- glassy 31.6Nb$_2$O$_5$-59.2ZrO$_2$-9.2TiO$_2$ (mol%): ML-r2SCAN+rVV10 (remark: a learned potential made the glass) mass density ρ$_m$ 4.92 g/cm^3
- amorphous Hf48Ag30In14Ga8 oxide: ML-r2SCAN+rVV10 (remark: a learned potential made the glass) mass density ρ$_m$ 8.55 g/cm^3
- non-crystalline Zr$_{51}$W$_{41}$Al$_8$: ML-DFT (r2SCAN) (remark: a learned potential made the glass) mass density ρ$_m$ 10.49 g/cm^3
- non-crystalline W$_{59}$Co$_{37}$B$_4$: ML-DFT (r2SCAN) (remark: a learned potential made the glass) mass density ρ$_m$ 15.96 g/cm^3
- glassy 63.7HfO$_2$-9.9Y$_2$O$_3$-18.7WO$_3$-7.7SiO$_2$ (mol%): ML-r2SCAN+rVV10 (remark: a learned potential made the glass) mass density ρ$_m$ 7.54 g/cm^3
- glassy Lu$_{0.43}$La$_{0.29}$Zr$_{0.28}$O$_{0.505}$N$_{0.757}$: ML-r2SCAN+rVV10 (remark: a learned potential made the glass) mass density ρ$_m$ 7.32 g/cm^3
- non-crystalline W$_{71}$Ca$_{29}$: ML-DFT (r2SCAN) (remark: a learned potential made the glass) mass density ρ$_m$ 10.26 g/cm^3
- glassy 79.5SiO$_2$-13.9Y$_2$O$_3$-6.6Al$_2$O$_3$ (mol%): ML-r2SCAN+rVV10 (remark: a learned potential made the glass) mass density ρ$_m$ 3.07 g/cm^3
- glassy Sb$_{48}$Te$_{42}$S$_{10}$: ML-r2SCAN+rVV10 (remark: a learned potential made the glass) mass density ρ$_m$ 5.67 g/cm^3
- glassy 65SnO$_2$-35SiO$_2$ (mol%): ML-r2SCAN+rVV10 (remark: a learned potential made the glass) mass density ρ$_m$ 4.94 g/cm^3
- amorphous Pd62Zr22Nb13Al3 oxide: ML-r2SCAN+rVV10 (remark: a learned potential made the glass) mass density ρ$_m$ 5.60 g/cm^3
- glassy Sb$_{54}$As$_5$Se$_{41}$: ML-r2SCAN+rVV10 (remark: a learned potential made the glass) mass density ρ$_m$ 5.56 g/cm^3
- glassy 48.4ZrO$_2$-32.3SrO-7.5La$_2$O$_3$-11.8HfO$_2$ (mol%): ML-r2SCAN+rVV10 (remark: a learned potential made the glass) mass density ρ$_m$ 5.62 g/cm^3
- amorphous Si53B35Al12 oxide: ML-r2SCAN+rVV10 (remark: a learned potential made the glass) mass density ρ$_m$ 2.12 g/cm^3
- glassy 51.2TeO$_2$-32.6WO$_3$-16.3Nb$_2$O$_5$ (mol%): ML-r2SCAN+rVV10 (remark: a learned potential made the glass) mass density ρ$_m$ 5.39 g/cm^3
- glassy Hf$_{0.74}$Y$_{0.14}$Sr$_{0.12}$O$_{1.652}$N$_{0.105}$: ML-r2SCAN+rVV10 (remark: a learned potential made the glass) mass density ρ$_m$ 8.27 g/cm^3
- glassy 55Ga$_2$O$_3$-45ZnO (mol%): ML-r2SCAN+rVV10 (remark: a learned potential made the glass) mass density ρ$_m$ 5.25 g/cm^3
- amorphous Zn49Bi19Cu16In16 oxide: ML-r2SCAN+rVV10 (remark: a learned potential made the glass) mass density ρ$_m$ 6.65 g/cm^3
- amorphous Hf53S25Zr13Ba9 oxide: ML-r2SCAN+rVV10 (remark: a learned potential made the glass) mass density ρ$_m$ 6.52 g/cm^3
- amorphous Ba50Si32Ti18 oxide: ML-r2SCAN+rVV10 (remark: a learned potential made the glass) mass density ρ$_m$ 4.40 g/cm^3
- glassy Ge$_{28}$As$_{13}$Se$_{40}$S$_{19}$: ML-r2SCAN+rVV10 (remark: a learned potential made the glass) mass density ρ$_m$ 3.95 g/cm^3
- amorphous Lu21As9Se70: ML-r2SCAN+rVV10 (remark: a learned potential made the glass) mass density ρ$_m$ 5.94 g/cm^3
- amorphous Ge36Te57Se7: ML-r2SCAN+rVV10 (remark: a learned potential made the glass) mass density ρ$_m$ 5.32 g/cm^3
- glassy 77Y$_2$O$_3$-23HfO$_2$ (mol%): ML-r2SCAN+rVV10 (remark: a learned potential made the glass) mass density ρ$_m$ 5.71 g/cm^3
- glassy 50.4Ta$_2$O$_5$-23.5La$_2$O$_3$-26.1GeO$_2$ (mol%): ML-r2SCAN+rVV10 (remark: a learned potential made the glass) mass density ρ$_m$ 6.97 g/cm^3
- non-crystalline Fe$_{72}$Ni$_{14}$Zr$_{14}$: ML-DFT (r2SCAN) (remark: a learned potential made the glass) mass density ρ$_m$ 7.66 g/cm^3
- glassy 83ZrO$_2$-17GeO$_2$ (mol%): ML-r2SCAN+rVV10 (remark: a learned potential made the glass) mass density ρ$_m$ 5.33 g/cm^3
- glassy Sb$_{18}$Si$_{16}$In$_7$Se$_{59}$: ML-r2SCAN+rVV10 (remark: a learned potential made the glass) mass density ρ$_m$ 4.41 g/cm^3
- amorphous Hf89Co11 oxide: ML-r2SCAN+rVV10 (remark: a learned potential made the glass) mass density ρ$_m$ 9.27 g/cm^3
- glassy 68.1In$_2$O$_3$-31.9HfO$_2$ (mol%): ML-r2SCAN+rVV10 (remark: a learned potential made the glass) mass density ρ$_m$ 7.42 g/cm^3
- glassy 46Ta$_2$O$_5$-33.6SiO$_2$-20.4PbO (mol%): ML-r2SCAN+rVV10 (remark: a learned potential made the glass) mass density ρ$_m$ 6.51 g/cm^3
- glassy 67.5SiO$_2$-22.5B$_2$O$_3$-9.9P$_2$O$_5$ (mol%): ML-r2SCAN+rVV10 (remark: a learned potential made the glass) mass density ρ$_m$ 2.15 g/cm^3